Within ML-r²SCAN, a-Si₀.₆₅Al₀.₂₁P₀.₁₄O₁.₉₆ (remark: a learned potential made the glass) is found to have a zero-frequency dielectric constant of 4.22.
Within ML-r²SCAN, a-Al₀.₄₅Ge₀.₄₁W₀.₁₄O₁.₉₂ (remark: a learned potential made the glass) is found to have a zero-frequency dielectric constant of 7.6.
a-W₀.₆Mg₀.₄O₂.₂ was studied in ML-r²SCAN (remark: a learned potential made the glass), where its zero-frequency dielectric constant equals 9.9.
a-Ta₀.₅Al₀.₄₃Si₀.₀₇O₂.₀₄ was studied in ML-r²SCAN (remark: a learned potential made the glass), where its zero-frequency dielectric constant equals 11.7.
amorphous Al67Ti29Sr4 oxide was studied in ML-r²SCAN (remark: a learned potential made the glass), where its zero-frequency dielectric constant equals 13.1.
a-Se₀.₆₂S₀.₃₂Ge₀.₀₆ was studied in ML-r²SCAN (remark: a learned potential made the glass), where its zero-frequency dielectric constant equals 6.59.
amorphous As30Sn48S22 was studied in ML-r²SCAN (remark: a learned potential made the glass), where its zero-frequency dielectric constant equals 29.8.
a-La₀.₆₅Ti₀.₃₁Si₀.₀₄O₁.₆₈ was studied in ML-r²SCAN (remark: a learned potential made the glass), where its zero-frequency dielectric constant equals 23.6.
a-Y₀.₅In₀.₂₁Te₀.₁₇Si₀.₁₂O₁.₆₅ was studied in ML-r²SCAN (remark: a learned potential made the glass), where its zero-frequency dielectric constant equals 16.0.
a-Te₀.₅₁Si₀.₄₉Ox was studied in ML-r²SCAN (remark: a learned potential made the glass), where its zero-frequency dielectric constant equals 10.5.
amorphous Ge66In23W11 oxide was studied in ML-r²SCAN (remark: a learned potential made the glass), where its zero-frequency dielectric constant equals 8.7.
Within ML-r²SCAN, a-In₀.₄₈Ga₀.₃Pb₀.₂₂O₁.₃₉ (remark: a learned potential made the glass) is found to have a zero-frequency dielectric constant of 16.4.